Surrogate-model predictions

{"compound": "β-Ga₂O₃", "system": "B hopping between interstitial positions, charge state -1", "method": "ML-r²SCAN", "migration barrier [eV]": 1.63}
{"compound": "2H-MoS₂", "space_group": "P6₃/mmc, hexagonal", "system": "K–Nb complex (KMo–NbMo)", "method": "surrogate HSE", "association energy (isolated defects minus complex) for neutral pair from neutral constituents [eV]": 0.71}
{"compound": "rock-salt MgO", "system": "Ga–Nb complex (GaMg–NbMg)", "method": "ML-predicted HSE", "association energy (isolated defects minus complex) for Ga_Mg⁺¹ + Nb_Mg⁺¹ ⇌ (Ga_Mg-Nb_Mg)⁺² [eV]": -0.25}
{"compound": "4H-SiC", "system": "vanadium hopping between interstitial positions, charge state 0", "method": "surrogate r²SCAN", "migration barrier [eV]": 2.8}
{"compound": "monoclinic HfO2", "space_group": "P21/c", "system": "B on Hf's site next to La on Hf's site", "method": "ML-estimated HSE", "remark": "shallow levels aren't counted", "(+1/0) donor level below the conduction band [eV]": 5.14}
{"compound": "zinc-blende GaAs", "space_group": "F-43m, cubic", "system": "Ti–Mn complex (Ti_Ga–Mnᵢ)", "method": "surrogate HSE", "association energy (isolated defects minus complex) for neutral pair from neutral constituents [eV]": 0.47}
{"compound": "bixbyite Sc₂O₃", "system": "Si–Be complex (Si_Sc–Beᵢ)", "method": "ML-HSE", "association energy (isolated defects minus complex) for Si_Sc⁺¹ + Beᵢ⁺² ⇌ (Si_Sc-Beᵢ)⁺³ [eV]": 0.34}
{"compound": "2H-AlN", "system": "S–C complex (S_N–Cᵢ)", "method": "surrogate HSE", "remark": "shallow levels aren't counted", "(0/−1) acceptor level above the valence band [eV]": 3.19}
{"compound": "zircon-type ZrSiO₄", "system": "P–Co complex (P_O–Coᵢ)", "method": "surrogate HSE", "remark": "shallow levels aren't counted", "(−1/−2) double acceptor level above the valence band [eV]": 5.99}
{"compound": "monoclinic ZrO2", "space_group": "P21/c", "system": "Hf on Zr's site next to interstitial Ni", "method": "ML-predicted HSE", "association energy (isolated defects minus complex) for Fermi level at the host's own trapped hole's level [eV]": -0.02}
{"compound": "2H-WSe2", "space_group": "P63/mmc", "system": "Ga on Se's site next to Zn on W's site", "method": "estimated HSE", "association energy (isolated defects minus complex) for Ga_Se⁻¹ + Zn_W⁻¹ ⇌ (Ga_Se-Zn_W)⁻² [eV]": 0.73}
{"compound": "zinc-blende ZnS", "system": "Co hopping between interstitial positions, charge state +1", "method": "surrogate r²SCAN", "migration barrier [eV]": 0.63}
{"compound": "rutile TiO₂", "space_group": "P4₂/mnm, tetragonal", "system": "Sc–Si complex (ScTi–SiTi)", "method": "ML-estimated HSE", "remark": "shallow levels aren't counted", "(+1/0) donor level above the valence band [eV]": 0.43}
{"compound": "SiGe", "space_group": "F-43m", "system": "Al migration by the interstitial mechanism, ordered zinc-blende, charge +3", "method": "surrogate HSE", "migration barrier [eV]": 0.97}
{"compound": "alpha-quartz SiO2", "space_group": "P3221", "system": "Ag on Si's site next to N on O's site", "method": "ML-estimated HSE", "remark": "shallow levels aren't counted", "(0/−1) acceptor level above the valence band [eV]": 2.48}
{"compound": "bixbyite In₂O₃", "system": "C–Ca complex (CO–CaIn)", "method": "ML-HSE", "association energy (isolated defects minus complex) for neutral pair from neutral constituents [eV]": 3.17}